A fitted model's guesses:

When C15 PrPt2 (100) deposited on cubic MgSe2 (100) is calculated with ML-r2SCAN+rVV10 (remark: this method failed a lab check), the ideal work of separation is 2.70 J m⁻². We ran ML-r2SCAN+rVV10 on cubic Ar (100) deposited on Hg (0001) (P63/mmc) (remark: this method failed a lab check) and found that its ideal work of separation is 0.19 J m⁻². When orthorhombic InGaN2 (010) [wurtzite (10-10)] deposited on cubic YSb (100) is calculated with ML-r2SCAN+rVV10 (remark: this method failed a lab check), the ideal work of separation is 1.43 J m⁻². When rhombohedral GeSb2Te4 (0001) deposited on cuprite Cu2O (110) is calculated with ML-r2SCAN+rVV10 (remark: this method failed a lab check), the ideal work of separation is 0.88 J m⁻². When tetragonal TiAl3 (101) deposited on tetragonal AlGaAs2 (112) [zincblende (110)], coincidence cell 2 is calculated with ML-r2SCAN+rVV10 (remark: this method failed a lab check), the ideal work of separation is 1.93 J m⁻². We ran ML-r2SCAN+rVV10 on cubic TiN (100) deposited on cubic CdSe (110) (remark: this method failed a lab check) and found that its ideal work of separation is 0.64 J m⁻². We ran ML-r2SCAN+rVV10 on rhombohedral perovskite LaCuO3 (11-20) deposited on rock-salt NbN (100) (remark: this method failed a lab check) and found that its ideal work of separation is 4.31 J m⁻². When Pm-3m TlCl(110) on I4mm BaSrTi2O6(100) [perovskite (110)] is calculated with ML-r2SCAN+rVV10 (remark: this method failed a lab check), the ideal work of separation is 0.90 J m⁻².